Approximate values: calculated results with some random noise added.

For reference, the approximate DFT-r2SCAN E<sub>b</sub> (energy cost of separating the pair) for Al<sub>Y</sub><sup>-</sup> + Zr<sub>Y</sub><sup>0</sup> → (Al<sub>Y</sub>-Zr<sub>Y</sub>)<sup>-</sup> for the Zr<sub>Y</sub>-Al<sub>Y</sub> complex in cubic Y<sub>2</sub>O<sub>3</sub> (Ia-3, no. 206) is about -0.1 eV.
Using approximate DFT-HSE06, we find that the E<sub>b</sub> (energy cost of separating the pair) for Mg<sub>Cu</sub><sup>+</sup> + Va<sub>Cu</sub><sup>-</sup> → (Mg<sub>Cu</sub>-Va<sub>Cu</sub>)<sup>0</sup> for the Va<sub>Cu</sub>-Mg<sub>Cu</sub> complex in cubic Cu<sub>2</sub>O (Pn-3m, no. 224) is about 2.27 eV.
As for the Si<sub>Zn</sub>-F<sub>O</sub> complex in ZnO, the E<sub>b</sub> (energy cost of separating the pair) for F<sub>O</sub><sup>+</sup> + Si<sub>Zn</sub><sup>2+</sup> → (F<sub>O</sub>-Si<sub>Zn</sub>)<sup>3+</sup> with approximate DFT-HSE06 comes out at -1.71 eV.
Modelling the Ge<sub>Ga</sub>-C<sub>O</sub> complex in beta-Ga<sub>2</sub>O<sub>3</sub> (remark: C_O–Ge_Ga(+5) may not be converged; the host may rearrange around C_O–Ge_Ga(+5)) with approximate PBE0, one finds that the E<sub>b</sub> (energy cost of separating the pair) for C<sub>O</sub><sup>4+</sup> + Ge<sub>Ga</sub><sup>+</sup> → (C<sub>O</sub>-Ge<sub>Ga</sub>)<sup>5+</sup> is -1.59 eV.
Note that the approximate DFT-HSE06 E<sub>b</sub> (energy cost of separating the pair) for E<sub>F</sub> at the CBM for the Sr<sub>Hf</sub>-Sr<sub>Hf</sub> complex in orthorhombic HfO<sub>2</sub> (Pca2<sub>1</sub>, no. 29) is about -0.63 eV.
Next is the Be<sub>i</sub>-Mg<sub>Ga</sub> complex in GaN, where approximate DFT-HSE06 puts the E<sub>b</sub> (energy cost of separating the pair) for E<sub>F</sub> at the VBM at about 1.20 eV.
When O on C's site next to S on C's site in 4H-SiC (P63mc) is treated with approximate DFT-HSE06, the E<sub>b</sub> (energy cost of separating the pair) for O<sub>C</sub><sup>0</sup> + S<sub>C</sub><sup>+</sup> → (O<sub>C</sub>-S<sub>C</sub>)<sup>+</sup> is about 0.97 eV.
For the O<sub>Se</sub>-Mo<sub>W</sub> complex in 2H-WSe<sub>2</sub> (P6<sub>3</sub>/mmc, no. 194), the E<sub>b</sub> (energy cost of separating the pair) for E<sub>F</sub> at the VBM at the approximate DFT-HSE06 level of theory is 0.00 eV.
For the Zr<sub>Ga</sub>-Be<sub>Ga</sub> complex in monoclinic Ga<sub>2</sub>O<sub>3</sub>, the E<sub>b</sub> (energy cost of separating the pair) for Be<sub>Ga</sub><sup>-</sup> + Zr<sub>Ga</sub><sup>+</sup> → (Be<sub>Ga</sub>-Zr<sub>Ga</sub>)<sup>0</sup> expected from approximate DFT-r2SCAN is about 0.38 eV.
For a system consisting of the Si<sub>Hf</sub>-F<sub>O</sub> complex in zircon-type HfSiO<sub>4</sub>, the approximate DFT-r2SCAN E<sub>b</sub> (energy cost of separating the pair) for F<sub>O</sub><sup>+</sup> + Si<sub>Hf</sub><sup>+</sup> → (F<sub>O</sub>-Si<sub>Hf</sub>)<sup>2+</sup> is 0.77 eV.
In the case of the Sc<sub>Hf</sub>-N<sub>O</sub> complex in monoclinic HfO<sub>2</sub> (P2<sub>1</sub>/c, no. 14), the E<sub>b</sub> (energy cost of separating the pair) for N<sub>O</sub><sup>-</sup> + Sc<sub>Hf</sub><sup>-</sup> → (N<sub>O</sub>-Sc<sub>Hf</sub>)<sup>2-</sup> from approximate PBE0 is -0.4 eV.
For C on Al's site next to Mg on Al's site in α-Al2O3 (R-3c), we find the approximate DFT-HSE06 E<sub>b</sub> (energy cost of separating the pair) for C<sub>Al</sub><sup>0</sup> + Mg<sub>Al</sub><sup>-</sup> → (C<sub>Al</sub>-Mg<sub>Al</sub>)<sup>-</sup> to be about 0.23 eV.
Evaluating the E<sub>b</sub> (energy cost of separating the pair) for E<sub>F</sub> at midgap for Ga on Si's site next to interstitial F in diamond cubic Si (Fd-3m) with approximate DFT-HSE06 gives 0.9 eV.
The entry for the Va<sub>Ge</sub>-B<sub>Ge</sub> complex in zinc-blende Si<sub>0.5</sub>Ge<sub>0.5</sub> (ordered arrangement of the alloy atoms) (remark: B_Ge–v_Ge(-1) can rearrange into a lower defect; v_Ge(-1) can rearrange into a lower defect) records the approximate DFT-HSE06 E<sub>b</sub> (energy cost of separating the pair) for E<sub>F</sub> at midgap as -0.04 eV.
The E<sub>b</sub> (energy cost of separating the pair) for E<sub>F</sub> at the VBM that approximate DFT-HSE06 assigns to N on S's site next to P on S's site in 2H-MoS2 (P63/mmc) is 0.2 eV.
For the Si<sub>Ge</sub>-Sb<sub>Ge</sub> complex in Ge, the E<sub>b</sub> (energy cost of separating the pair) for Sb<sub>Ge</sub><sup>+</sup> + Si<sub>Ge</sub><sup>0</sup> → (Sb<sub>Ge</sub>-Si<sub>Ge</sub>)<sup>+</sup> expected from approximate DFT-r2SCAN is 0.01 eV.
